KH (potassium hydride) (space group Pm-3m) by ML-r2SCAN+rVV10 → hole mass 0.90 m_e